ML-r²SCAN+rVV10 gives NaTaO₃(120) covered by Fe(110) (remark: this method failed a lab check) a contact angle of 121 degrees.
ML-r²SCAN+rVV10 shifted to the HSE06 gap predicts that C₁₂H₁₂O₃SeW (space group P1̄) has a direct absorption at 589 nm of 0.0 per μm.